ML estimates (not first-principles results).

With ML-r2SCAN+rVV10 with HSE06 band edges, we obtain for TaB(010) [Cmcm] deposited on CdAs2O6(10-11) [P-31m] (remark: this method failed a lab check) an electron injection barrier of 0.21 eV.
Calculations on CdSn4(AsO4)6 in P-1 with ML-DFT-r2SCAN yield a formation enthalpy of -1.52 eV atom⁻¹.
With ML-DFT-HSE06, we obtain for a (10-10)-oriented surface of Sm3BaAlS7 in P63 (from the bulk band edges) (remark: 4f levels left out) an IP of 5.49 eV.
Calculations on a crystalline Ir3V electrode on a-HfSiO4, with 7 O/nm² at the interface with ML-DFT-r2SCAN (remark: a learned potential made the glass; this method failed a lab check) yield an effective metal work function of 6.07 eV.
With an ML model of a learned potential, we obtain for glassy Al0.47Ta0.41Sr0.12Ox a density of 5.39 g cm⁻³.
Calculations on Pb solute in Rh at 650 K with ML-DFT-r2SCAN yield a GB segregation free energy of -0.87 eV.
Calculations on the La0.5Y0.5InO3–Ca0.5Pb0.5SnO3 heterointerface, pseudomorphic on Sr0.5Pb0.5SnO3(001) with an ML model of a dielectric-dependent hybrid + SOC (remark: this method failed a lab check) yield a VBO (first layer − the second layer) of -0.50 eV.
With ML-r2SCAN+rVV10 with HSE06 band edges, we obtain for a vacant Se site (VSe) in GeSe3S in Pbcm (remark: further charges may be stable) an E(-/0) - E_VBM of 1.58 eV.
Calculations on the WB2/Si(001) interface, with W segregation with ML-r2SCAN with HSE06 band edges (remark: this method failed a lab check) yield an electron injection barrier of 0.50 eV.
With ML-DFT-r2SCAN, we obtain for Ca6Cu4Sb3As3 in Pm a plasma frequency of 0.72 eV.
Calculations on a (1 5 1)-oriented surface of Sr3BC in Cmcm with ML-r2SCAN+rVV10 yield a γ_surf of 0.43 J m-2.
With ML-DFT-r2SCAN, we obtain for Fe10Pt3Rh2Au5 in P4/mmm a plasma frequency of 5.53 eV.